Machine-learning estimates, not calculations

monoclinic HfO2, Te atom occupying an O site beside substitutional Ta on the Hf sublattice by ML-predicted HSE06 (remark: shallow levels aren't counted) -> thermodynamic +1/0 level above the valence band 4.38 eV